Output of a DFT surrogate for real and hypothetical materials (not simulated directly)

(221) AuAlSe2I2 surface (#8) by ML-r2SCAN → surface energy 0.12 J/m²
NiBe5O6 (I4/mmm) by ML-r2SCAN → predicted band gap 1.83 eV
Mn2NbOF8 (P31m) by ML-HSE06 → electronic permittivity 2.64
CsO3S3 (#1) by ML-r2SCAN+rVV10 → bulk modulus 14.0 GPa
ordered Si0.125Sn0.875O2 (#71), neutral missing Sn atom (v_Sn), Sn-rich by ML-r2SCAN → defect formation energy 11.64 eV
PrPt2(100) (Fd-3m) grown on Sb2Se3(100) (Pnma) by ML-r2SCAN+rVV10 (remark: this method failed a lab check) → work of separation 2.09 J/m²
Ni(001) on BaO-ended BaTiO3(001) (cubic perovskite structure) by ML-r2SCAN+rVV10 (remark: this method failed a lab check) → work of separation 0.91 J/m²
W3Hf on amorphous Al2O3 with 7 O/nm² between them by ML-r2SCAN (remark: a learned potential made the glass; this method failed a lab check) → effective work function 4.27 eV
amorphous 54HfO2–40.2ZrO2–5.8Y2O3 (mol%) by ML-r2SCAN+rVV10 (remark: a learned potential made the glass) → Young's modulus 142 GPa
BiSbO6H2 (#1) by ML-r2SCAN → hole mass 4.3 m_e
CrBaF6 (#2) by ML-r2SCAN → hole mass 11.9 m_e
(001) In2YNa3S6 surface (#12) by ML-r2SCAN → surface energy 0.52 J/m²
Zn12V3Al5Ti5 (#164) by ML-r2SCAN → shear modulus 71 GPa
Mo2NiAlScS11 (#1) by ML-r2SCAN+rVV10 (remark: without LO-TO splitting) → top optical phonon 551 cm⁻¹
BP(110) (F-43m) grown on Cu2O(111) (Pn-3m) by ML-r2SCAN+rVV10 (remark: this method failed a lab check) → work of separation 1.90 J/m²
Fe2BaP2 (#47) by ML-r2SCAN, quasi-harmonic to first order → mean linear thermal expansion at 300 K by r2SCAN 12.4 10⁻⁶/K
(0001) MnS surface (#194), from the bulk band edges by ML-r2SCAN → ionization potential 6.14 eV
BeAl9ZrO18B (#176) by ML-r2SCAN → energy of formation -3.28 eV per atom
R-3m PtCoO2(0001) on Pnma BaCu2S2(100), fit 3 by ML-r2SCAN+rVV10 (remark: this method failed a lab check) → work of separation 3.32 J/m²
α-W2HfO8, substitutional Ta impurity at the W site (Ta_W) by ML-r2SCAN with HSE06 band edges (remark: further charges may be stable) → transition level above valence band (0/-1) 1.52 eV
NbTeI (R3m) by ML-r2SCAN+rVV10 → hole mass 4.0 m_e
TiTa3C (Amm2), (100) surface by ML-r2SCAN → work function 4.46 eV
(100) ZrHfSrBaO6 surface (#216), from the bulk band edges by ML-HSE06 → ionization potential 5.58 eV
Si(001)/TiCu2Al interface, with segregated H by ML-r2SCAN with HSE06 band edges (remark: this method failed a lab check) → electron barrier 0.29 eV
InSe (#12), substitutional Br impurity at the Se site (Br_Se) by ML-r2SCAN+rVV10 with HSE06 band edges (remark: further charges may be stable) → transition level above valence band (+1/0) 1.58 eV
PbSeO3 (#76), neutral missing O atom (v_O), O-rich by ML-r2SCAN+rVV10 → defect formation energy 2.42 eV
monolayer phosphorene/Cd(0001) interface by ML-r2SCAN+rVV10 → unrelaxed work of separation 0.54 J/m²
PdAg4CuIn9La2 (#160) by ML-r2SCAN → bulk modulus 72 GPa
MgCuSi (P-6m2) by ML-PBEsol → resistivity at 300 K 8.5 μΩ cm
Be3SiB2 (Pn-3m) by ML-SCAN → energy of formation 0.13 eV per atom
(100) Ge3CO surface (#15) by ML-r2SCAN → work function 4.77 eV
ZrCa6O8 (#225) by ML-r2SCAN → hole mass 2.96 m_e